Surrogate-model predictions

P-3m1 PtTe₂ (0001)/Pnma SrY₂O₄ (001) stack by ML-estimated r²SCAN+rVV10 (remark: this method failed a lab check: work of separation) -> work of separation 0.53 J/m^2
P6₃/mmc WSe₂ (0001)/I4/mmm Tb₂O₂Te (101) stack by ML-estimated r²SCAN+rVV10 -> work of separation 0.39 J/m^2
I-42d CuInS2(101) on C2/m AlNbO4(001) by ML-estimated r²SCAN+rVV10 -> work of separation 0.34 J/m^2
P63/mmc Zr(0001) on Fm-3m Cu(110) by ML-estimated r²SCAN+rVV10 -> work of separation 3.57 J/m^2
V(110) on Sr-ended SrMoO3(001) (cubic perovskite structure) by ML-estimated r²SCAN+rVV10 (remark: this method has passed no lab check, and failed one on pairs that react) -> work of separation 1.79 J/m^2
Pnma PtGe(001) on R-3m PtCoO2(0001) by ML-estimated r²SCAN+rVV10 -> work of separation 4.18 J/m^2
I4₁/a BaAu₂O₄ (112)/P4/nmm BaHBr (001) stack by ML-estimated r²SCAN+rVV10 -> work of separation 0.97 J/m^2
C2/m CuAl (001)/Fm-3m Na₂Se (111) stack by ML-estimated r²SCAN+rVV10 (remark: this method failed a lab check: work of separation) -> work of separation 0.76 J/m^2
Fm-3m Pt (111)/I4/mcm Hf₂Ge (112) stack by ML-estimated r²SCAN+rVV10 -> work of separation 5.92 J/m^2
P6/mmm NdGa₂ (10-11)/Pnma Cr₃C₂ (001) stack by ML-estimated r²SCAN+rVV10 -> work of separation 3.43 J/m^2
P21/m TaS3(10-2) on Cmcm Hf3AlN(021) by ML-estimated r²SCAN+rVV10 -> work of separation 2.88 J/m^2
P4/mmm TiAlN2(001) [rock salt (100)] on P63/mcm Ti5Si3(10-10) by ML-estimated r²SCAN+rVV10 -> work of separation 3.48 J/m^2
P-6m2 TaN (10-11)/Im-3m Ra (110) stack by ML-estimated r²SCAN+rVV10 -> work of separation 1.49 J/m^2
I4/mmm In (101)/Fd-3m NdMg₂ (100) stack by ML-estimated r²SCAN+rVV10 -> work of separation 1.84 J/m^2
Fm-3m Yb (100)/I4/mmm NbGa₃ (001) stack by ML-estimated r²SCAN+rVV10 -> work of separation 2.37 J/m^2
R-3 La₄Ti₃O₁₂ (0001)/R-3 CaSnO₃ (0001) stack by ML-estimated r²SCAN+rVV10 -> work of separation 1.99 J/m^2